{"compound": "WIr₃/c-BN(001) Schottky contact", "method": "ML-r²SCAN with HSE06 band edges", "remark": "this method failed a lab check", "electron barrier [eV]": 3.48}
{"compound": "TiIr/ZnS(110) Schottky contact", "method": "ML-r²SCAN with HSE06 band edges", "remark": "this method failed a lab check", "electron barrier [eV]": 1.23}
{"compound": "ZrOs₂/ZnSe(001) Schottky contact", "method": "ML-r²SCAN with HSE06 band edges", "remark": "this method failed a lab check", "electron barrier [eV]": 1.12}
{"compound": "AuGa₂/Ga₂AsSb(110) Schottky contact", "method": "ML-r²SCAN with HSE06 band edges", "remark": "this method failed a lab check", "electron barrier [eV]": 0.26}
{"compound": "TiH2 on ZnO(10-10)", "method": "ML-r²SCAN with HSE06 band edges", "remark": "this method failed a lab check", "electron barrier [eV]": -0.16}
{"compound": "ZrAl₃/ZnO(0001) Schottky contact", "method": "ML-r²SCAN with HSE06 band edges", "remark": "this method failed a lab check", "electron barrier [eV]": -0.76}
{"compound": "Ti₅Si₃/AlN(0001̄) Schottky contact", "method": "ML-r²SCAN with HSE06 band edges", "remark": "this method failed a lab check", "electron barrier [eV]": 2.50}
{"compound": "ScPt/Ge(100) Schottky contact", "method": "ML-r²SCAN with HSE06 band edges", "remark": "this method failed a lab check", "electron barrier [eV]": 0.30}
{"compound": "NiGa/4H-SiC(0001) Schottky contact", "method": "ML-r²SCAN with HSE06 band edges", "remark": "this method failed a lab check", "electron barrier [eV]": 1.36}
{"compound": "Yb3Si5 on 6H-SiC(0001)", "method": "ML-r²SCAN with HSE06 band edges", "remark": "this method failed a lab check", "electron barrier [eV]": 0.94}
{"compound": "V₂C/3C-SiC(110) Schottky contact", "method": "ML-r²SCAN with HSE06 band edges", "remark": "this method failed a lab check", "electron barrier [eV]": 0.47}
{"compound": "TiIr₃/GaAs(100) Schottky contact", "method": "ML-r²SCAN with HSE06 band edges", "remark": "this method failed a lab check", "electron barrier [eV]": 0.60}
{"compound": "NbGa3 on Si(111), with segregated Sb", "method": "ML-r²SCAN with HSE06 band edges", "remark": "this method failed a lab check", "electron barrier [eV]": 0.39}
{"compound": "V3Si on 4H-SiC(0001)", "method": "ML-r²SCAN with HSE06 band edges", "remark": "this method failed a lab check", "electron barrier [eV]": 0.93}
{"compound": "YCo₂/GaN(0001̄) Schottky contact", "method": "ML-r²SCAN with HSE06 band edges", "remark": "this method failed a lab check", "electron barrier [eV]": 0.56}
{"compound": "PdH on AlN(10-10)", "method": "ML-r²SCAN with HSE06 band edges", "remark": "this method failed a lab check", "electron barrier [eV]": 2.95}